1. Sc2Ga3N5 (P63/mmc): ML-r2SCAN electronic contribution to the dielectric constant 6.87
2. Li4BiGaO6 (C2), gallium-on-bismuth antisite defect (GaBi), at the chemical potential limit most favorable to the defect: ML-r²SCAN with HSE06 band edges (remark: further charges may be stable) energy of defect formation with the Fermi level at the gap centre 1.68 eV
3. amorphous Si80Mo15Hf5 oxide: ML-r2SCAN (remark: a learned potential made the glass) static relative permittivity ε_r 4.90
4. Sr3TiCr4F19 (C2/c): ML-r²SCAN+U+rVV10 hole mass 29.0 m₀
5. Sr7GeN6 (Pbcn): ML-r2SCAN average electron effective mass 0.30 m₀
6. Ba3TaSb3O (Pnma), substitutional niobium impurity at the tantalum site (NbTa), at the chemical potential limit most favorable to the defect: ML-r²SCAN+rVV10 with HSE06 band edges (remark: further charges may be stable) energy of defect formation with the Fermi level at the gap centre 0.70 eV
7. Os(0001)–1L-ZrSe2 interface: ML-r²SCAN+rVV10 rigid work of separation 1.47 J/m2
8. interface between AlIn and a-HfO2: ML-r2SCAN (remark: a learned potential made the glass; this method failed a lab check) effective work function (EWF) 3.60 eV
9. amorphous 29.1Al2O3-41.9GeO2-23TiO2-6.1Y2O3 (mol%): ML-HSE06 (remark: a learned potential made the glass) predicted band gap including tail states 4.65 eV
10. amorphous 36.4P2O5-28.9B2O3-34.7SiO2 (mol%): ML-r²SCAN+rVV10 (remark: a learned potential made the glass) mass per unit volume 2.31 g/cm³
11. SrCd2Sb2 (Pnma): ML-r2SCAN r2SCAN electronic dielectric constant 14.1
12. Tl2Li(H2V2O7)2·2H2O (P-1): ML-HSE06 electronic contribution to the dielectric constant 3.26
13. CaMgAlPN4 (P31): ML-r2SCAN predicted electronic band gap 3.84 eV
14. VN(100)–1L-Bi2Se3 interface: ML-r²SCAN+rVV10 with HSE06 band edges (remark: this method failed a lab check) electron Schottky barrier -0.87 eV
15. a-As29Sb19Se52: ML-r²SCAN+D3 (remark: a learned potential made the glass) form. energy -0.07 eV per atom
16. Ru2AlAs2 (I4/mmm): ML-r2SCAN predicted electronic band gap 0.00 eV
17. P63mc CdSe(0001)A on P-6m2 LiPd(10-10), lattice match 4: ML-r²SCAN+rVV10 (remark: this method failed a lab check) W_sep 1.59 J/m2
18. Ba6Sr2HfMn3Zn2 (Pm): ML-r2SCAN plasma frequency 1.23 eV
19. YAuOS (Cmme): ML-r2SCAN hole mass 0.42 m₀
20. Mg3BeSe4 (P-43m): ML-r2SCAN electronic contribution to the dielectric constant 4.54
21. 2L-MoCoSeO6: ML-r²SCAN+rVV10 (remark: this method failed a lab check) work of separation W_sep 0.492 J/m2
22. ZrZn12Cu4Si3Te16 (I-42m), zirconium-on-tellurium antisite defect (ZrTe), at the chemical potential limit most favorable to the defect: ML-r²SCAN+rVV10 with HSE06 band edges (remark: further charges may be stable) energy of defect formation with the Fermi level at the gap centre 3.93 eV
23. RhIn6Sb2 (P-62m), (11-21) surface: ML-r²SCAN+rVV10 specific surface energy 0.59 J/m2
24. R-3m RbLuSe2(0001) on P-3m1 SrMg2Sb2(0001): ML-r²SCAN+rVV10 (remark: this method failed a lab check) W_sep 0.19 J/m2